Calculated results with some random noise added

HfZrO4, interstitial S atom with charge +2, ordered ferroelectric by approximate r2SCAN -> migration barrier (along [1 0 0]) 1.62 eV
monoclinic HfO2, one Ba atom in place of a host Hf atom directly beside a single In atom replacing Hf by approximate HSE06 (remark: the host may rearrange around Ba_Hf–In_Hf(0); the host may rearrange around Ba_Hf(0)) -> binding energy (positive if they attract) (between neutral defects) 1.29 eV
BN (F-43m), Mg in place of one B atom next to a vacancy on the B site by approximate HSE06 (remark: Mg_B–v_B can rearrange into a lower defect) -> transition level below conduction band (-1/-2) 3.08 eV
W (Im-3m), F_int, bcc by approximate r2SCAN -> rate-limiting migration barrier (in all three dimensions) 0.8 eV
wurtzite GaN, Li replacing a Ga atom beside In at a Ga site by approximate HSE06 -> binding energy (positive if they attract) (In_Ga(0) + Li_Ga(-2) → In_Ga–Li_Ga(-2)) -0.13 eV
wurtzite AlN, complex of B on the Al site and Zr substituting for Al by approximate HSE06 -> binding energy in the neutral charge state 0.47 eV
tetragonal rutile SnO2, F_O-H_i pair by approximate HSE06 -> binding energy (positive if they attract) (between neutral defects) -0.49 eV
quartz-type GeO2, extra H atom between lattice sites with a single H interstitial as its nearest neighbour by approximate HSE06 -> energy released by the reaction H_i(+1) + H_i(+1) → H_i–H_i(+2) -0.83 eV